# Properties predicted by machine learning

Ti5Au in P4/mmm
functional: ML-DFT (r2SCAN)
absorption cross section per unit volume of a small sphere in water from 400 to 700 nm: 15.9 μm²/μm³

LuPd₂O₄ in I4₁/a, #88
functional: ML-DFT (r2SCAN)
absorption cross section per unit volume of a small sphere in water from 400 to 700 nm: 7.45 μm²/μm³

S2YRh in Amm2
functional: ML-r2SCAN+rVV10
absorption cross section per unit volume of a small sphere in water from 400 to 700 nm: 14.5 μm²/μm³

Y₆RhIr in C2/m, #12
functional: ML-r2SCAN+rVV10
absorption cross section per unit volume of a small sphere in water from 400 to 700 nm: 20.4 μm²/μm³

Fe5As4 in I4/m
functional: ML-DFT (r2SCAN)
absorption cross section per unit volume of a small sphere in water from 400 to 700 nm: 16.7 μm²/μm³

Sr₂ZnAs in Amm2, #38
functional: ML-r2SCAN+rVV10
absorption cross section per unit volume of a small sphere in water from 400 to 700 nm: 15.3 μm²/μm³

Lu₅Co₆Si₆Ru₄Pt₄ in P4/nmm, #129
functional: ML-DFT (r2SCAN)
absorption cross section per unit volume of a small sphere in water from 400 to 700 nm: 14.2 μm²/μm³

MgPt₇In₂Ag₂ in I4/mmm, #139
functional: ML-DFT (r2SCAN)
absorption cross section per unit volume of a small sphere in water from 400 to 700 nm: 16.5 μm²/μm³

Ca₂Pt₄In₃Ti in P4̄m2, #115
functional: ML-DFT (r2SCAN)
absorption cross section per unit volume of a small sphere in water from 400 to 700 nm: 21.6 μm²/μm³

Y₂Pd₃Ge₂ in C2/m, #12
functional: ML-DFT (r2SCAN)
absorption cross section per unit volume of a small sphere in water from 400 to 700 nm: 17.7 μm²/μm³

Ca₂Au₂Si in P4/mbm, #127
functional: ML-DFT (r2SCAN)
absorption cross section per unit volume of a small sphere in water from 400 to 700 nm: 23.9 μm²/μm³

ZrZnAl in P-6m2
functional: ML-DFT (r2SCAN)
absorption cross section per unit volume of a small sphere in water from 400 to 700 nm: 13.3 μm²/μm³

Y₉Hf₄Fe₁₂Rh₂ in P6̄m2, #187
functional: ML-DFT (r2SCAN)
absorption cross section per unit volume of a small sphere in water from 400 to 700 nm: 14.9 μm²/μm³

InMg₄Sn₈ in I4/mmm, #139
functional: ML-DFT (r2SCAN)
absorption cross section per unit volume of a small sphere in water from 400 to 700 nm: 6.76 μm²/μm³

W₆MgSn in I4/mmm, #139
functional: ML-DFT (r2SCAN)
absorption cross section per unit volume of a small sphere in water from 400 to 700 nm: 9.00 μm²/μm³

CoPtRh4Ga2 in P63/mmc
functional: ML-DFT (r2SCAN)
absorption cross section per unit volume of a small sphere in water from 400 to 700 nm: 12.8 μm²/μm³

Y₃Li₃SbS₈ in R3̄m, #166
functional: ML-DFT (r2SCAN)
absorption cross section per unit volume of a small sphere in water from 400 to 700 nm: 3.36 μm²/μm³

Cu7N in P4/nmm
functional: ML-DFT (r2SCAN)
absorption cross section per unit volume of a small sphere in water from 400 to 700 nm: 19.8 μm²/μm³

Zr₂Ru₅GaB₂ in P4/mbm, #127
functional: ML-DFT (r2SCAN)
absorption cross section per unit volume of a small sphere in water from 400 to 700 nm: 8.75 μm²/μm³

LiMg₈Au₆ in R3̄, #148
functional: ML-DFT (r2SCAN)
absorption cross section per unit volume of a small sphere in water from 400 to 700 nm: 19.8 μm²/μm³

Cd4AlGeN2 in P-6m2
functional: ML-DFT (r2SCAN)
absorption cross section per unit volume of a small sphere in water from 400 to 700 nm: 15.3 μm²/μm³

Ca9MgZn4B6Rh15 in P42/n
functional: ML-DFT (r2SCAN)
absorption cross section per unit volume of a small sphere in water from 400 to 700 nm: 20.1 μm²/μm³

TiPdHf₄ in P4/mmm, #123
functional: ML-DFT (r2SCAN)
absorption cross section per unit volume of a small sphere in water from 400 to 700 nm: 16.3 μm²/μm³

Ba12Al8Si3Ge9 in P2/m
functional: ML-DFT (r2SCAN)
absorption cross section per unit volume of a small sphere in water from 400 to 700 nm: 12.0 μm²/μm³